Surrogate-model predictions for possibly hypothetical materials (not simulated directly):

ML-r²SCAN run on CuSi₂ (space group Cmcm) finished: R(650 nm) = 53 %